Properties predicted by machine learning for real and hypothetical materials (not first-principles results).

Task: estimate the ML-r2SCAN result for a-Ge₁₀Sb₃₆Te₃₃Se₂₁ (remark: a learned potential made the glass).
Answer: static dielectric constant 37

Task: estimate the ML-r2SCAN result for nickel containing dissolved rhodium at 450 kelvin.
Answer: ΔG_seg (bulk → GB) -0.3 eV